Learned estimates of DFT results for possibly hypothetical materials (not calculations)

ML-r2SCAN+U+rVV10 shifted to the HSE06 gap run on KMnCl3 in #221 finished: refractive index at 589 nm = 1.76
ML-r2SCAN+U+rVV10 shifted to the HSE06 gap run on CsKFe2Cl8 in #12 finished: refractive index at 589 nm = 1.74
ML-r2SCAN shifted to the HSE06 gap run on Li4InAg5Te3Se2 in #72 finished: refractive index at 589 nm = 3.31
ML-r2SCAN shifted to the HSE06 gap run on AgFeSnO4 in #62 finished: refractive index at 589 nm = 2.35
ML-r2SCAN+rVV10 shifted to the HSE06 gap run on KBaNbSe4 in #161 finished: refractive index at 589 nm = 2.81
ML-r2SCAN shifted to the HSE06 gap run on Rb6Ga6Te3Mo9O44 in #2 finished: refractive index at 589 nm = 1.95
ML-r2SCAN+rVV10 shifted to the HSE06 gap run on CsRbSb2P4 in #5 finished: refractive index at 589 nm = 3.24
ML-r2SCAN shifted to the HSE06 gap run on La2Ag2O2TeS in #99 finished: refractive index at 589 nm = 2.85
ML-r2SCAN shifted to the HSE06 gap run on Rb2SeO4 in #63 finished: refractive index at 589 nm = 1.61
ML-r2SCAN+rVV10 shifted to the HSE06 gap run on Ba2InSbC in P21/m finished: refractive index at 589 nm = 3.77
ML-r2SCAN+rVV10 shifted to the HSE06 gap run on C13Br11ClF3NO2 in P-1 finished: refractive index at 589 nm = 1.93
ML-r2SCAN shifted to the HSE06 gap run on Na2CaGeO4 in #82 finished: refractive index at 589 nm = 1.65
ML-r2SCAN+rVV10 shifted to the HSE06 gap run on CdHSF in #114 finished: refractive index at 589 nm = 2.03
ML-r2SCAN shifted to the HSE06 gap run on LiSbO3 in P4/mbm finished: refractive index at 589 nm = 1.90
ML-r2SCAN shifted to the HSE06 gap run on Sr4Lu4Mg12TaSb3O32 in #65 finished: refractive index at 589 nm = 1.87
ML-r2SCAN+U shifted to the HSE06 gap run on V9Cd2TeO6F23 in P-1 finished: refractive index at 589 nm = 1.97
ML-r2SCAN shifted to the HSE06 gap run on Na3BeAlHf2O8 in #18 finished: refractive index at 589 nm = 1.82
ML-r2SCAN+rVV10 shifted to the HSE06 gap run on CaIrCl6 in #12 finished: refractive index at 589 nm = 1.95
ML-r2SCAN shifted to the HSE06 gap run on LiSrAlF6 in P-31c finished: refractive index at 589 nm = 1.38
ML-r2SCAN shifted to the HSE06 gap run on BiYS3 in #11 finished: refractive index at 589 nm = 3.05
ML-r2SCAN+rVV10 shifted to the HSE06 gap run on Mn2TeBr2 in R-3m finished: refractive index at 589 nm = 2.58
ML-r2SCAN shifted to the HSE06 gap run on Y4Mo3WN12 in #2 finished: refractive index at 589 nm = 3.04
ML-r2SCAN+rVV10 shifted to the HSE06 gap run on BiS2Br2 in C2/m finished: refractive index at 589 nm = 2.67
ML-r2SCAN shifted to the HSE06 gap run on Cs2CdAsP3O12 in #62 finished: refractive index at 589 nm = 1.62
ML-r2SCAN+rVV10 shifted to the HSE06 gap run on Ba2ZnAsP in P21/m finished: refractive index at 589 nm = 3.65
ML-r2SCAN shifted to the HSE06 gap run on Ac4MnOS6 in P63mc finished: refractive index at 589 nm = 2.51
ML-r2SCAN+rVV10 shifted to the HSE06 gap run on C35H24Mg2N2O14 in #2 finished: refractive index at 589 nm = 1.86
ML-r2SCAN+rVV10 shifted to the HSE06 gap run on YPuScTl3S6 in C2/m finished: refractive index at 589 nm = 2.71
ML-r2SCAN shifted to the HSE06 gap run on Sc2ZrF11 in #72 finished: refractive index at 589 nm = 1.65
ML-r2SCAN+U shifted to the HSE06 gap run on ZrGa2Sb4O15 in #206 finished: refractive index at 589 nm = 2.01
ML-r2SCAN+U shifted to the HSE06 gap run on Ca3Ta3Br10Cl5 in P1 finished: refractive index at 589 nm = 2.10
ML-r2SCAN shifted to the HSE06 gap run on calcite-type CrBO3 finished: refractive index at 589 nm = 2.01